Estimated by a model fitted to DFT

compound; method; remark; work of separation W_sep [J/m^2]
Ca4P2O(001) covered by TmMg(110); ML-predicted r2SCAN+rVV10; this method failed a lab check: work of separation; 1.1
TiTe2(0001) covered by Mg(10-11); ML-predicted r2SCAN+rVV10; -; 0.9
BiCuS2(001) covered by Ru(10-10); ML-predicted r2SCAN+rVV10; this method failed a lab check: work of separation; 2.3
Cu3VSe4(100) covered by Ir2Si(100); ML-predicted r2SCAN+rVV10; this method failed a lab check: work of separation; 2
RbBr(110) covered by HfRu(100); ML-predicted r2SCAN+rVV10; this method failed a lab check: work of separation; 0.7
Nb(110) on top of SrF2(111); ML-predicted r2SCAN+rVV10; this method failed a lab check: a work of adhesion's change between two substrates; 0.6
Cr(110) on top of LiF(110); ML-predicted r2SCAN+rVV10; this method failed a lab check: a work of adhesion's change between two substrates; 0.9
PbSe(100) covered by Sn(101); ML-predicted r2SCAN+rVV10; this method failed a lab check: work of separation; 0.6
Ru(0001) on top of La-terminated La2SiO5(010); ML-predicted r2SCAN+rVV10; this method failed a lab check: a work of adhesion's change between two substrates; 1.1
GaS(0001) covered by MgAu(110); ML-predicted r2SCAN+rVV10; this method failed a lab check: work of separation; 0.4
Pm-3m NdZn(100) on Pm-3m TbMg(110); ML-predicted r2SCAN+rVV10; -; 1.9
trigonal SiO2(01-11) covered by NbIr(101); ML-predicted r2SCAN+rVV10; this method failed a lab check: work of separation; 2.2
Ti8C5(01-12) covered by Pb(100); ML-predicted r2SCAN+rVV10; -; 1.8
TaAs2(20-1) covered by Co2MnGa(110); ML-predicted r2SCAN+rVV10; -; 2.8
ZrSiS(001) covered by NiMnSb(111); ML-predicted r2SCAN+rVV10; -; 1.5
ZnGa2Te4(100) covered by TaN(10-10) (P-6m2); ML-predicted r2SCAN+rVV10; this method failed a lab check: work of separation; 0.4
Pm-3m Sr3SnO(110) on R-3m RbLuSe2(10-14); ML-predicted r2SCAN+rVV10; this method failed a lab check: work of separation; 0.5
NaBr(110) covered by HfSiO4(100); ML-predicted r2SCAN+rVV10; -; 0.9
P42/n Zr3Si(110) on P63mc ZnO(10-10); ML-predicted r2SCAN+rVV10; this method failed a lab check: work of separation; 3.4
Ni2Ge(001) covered by La2BiO2(101); ML-predicted r2SCAN+rVV10; -; 2
LuS(100) covered by Nb3Sn(111); ML-predicted r2SCAN+rVV10; -; 2.2
YB12(111) covered by Cd(0001); ML-predicted r2SCAN+rVV10; -; 1.8
NiB(111) covered by TaIr3(100); ML-predicted r2SCAN+rVV10; -; 5
P6/mmm YB2(10-10) on P42/mnm MnO2(110); ML-predicted r2SCAN+rVV10; this method failed a lab check: work of separation; 3.4